ML-r2SCAN meta-GGA gives MgAu2Al2 (space group P4/mbm) an ε2^inter(0.75 eV) of 49.3.
ML-r²SCAN+rVV10 and r²SCAN gives LiTlHAsO3 (space group C2) a maximum longitudinal piezoelectric strain constant of 5.3 pC/N.
ML-r2SCAN meta-GGA gives Dy2ZrTi3NiO12 (space group P-42m) a separation of the two highest valence bands in the VBM spin channel of 0.011 eV.
ML-HSE06 hybrid DFT predicts that a nickel-for-arsenic substitution (Ni(As)) in CsAsSe2 (space group Pbca) (remark: further charges may be stable) has a (+1/0) defect level below the bottom of the conduction band of 1.97 eV.
ML-r2SCAN meta-GGA predicts that Sr2TiSnO6 (space group Fm-3m) has an estimated direct band gap with SOC of 3.65 eV.
ML-DD-RSH-CAM predicts that a tellurium vacancy defect (Vac(Te)) in CdTe2 (space group I4/mcm) (remark: further charges may be stable) has a (0/-1) defect level below the bottom of the conduction band of 0.26 eV.
ML-HSE06 hybrid DFT predicts that the (101) surface of Ba2GeO4 (space group I4/mmm) (from the bulk band edges) has an electron affinity χ of 0.41 eV.
ML-r2SCAN meta-GGA predicts that Ba2SrIn4Si3 (space group P-4m2) has an ε2^inter(1.5 eV) of 21.0.
ML-r2SCAN meta-GGA predicts that Mn2CoCu3Ge3 (space group P4/nmm) has an ε2^inter(1 eV) of 31.9.
ML-r2SCAN meta-GGA predicts that La4Sn3O12 (space group P-1) has a band gap Eg neglecting spin-orbit coupling (r2SCAN) of 3.28 eV.
ML-HSE06 + spin-orbit coupling gives In0.8125Ga0.1875As0.5P0.5/In0.25Al0.75As0.5Sb0.5 on InP(001) an estimated band gap Eg of the first layer of 0.92 eV.
ML-r2SCAN meta-GGA predicts that Ta4RuSi (space group P4/mcc) has a bulk modulus of 236 GPa.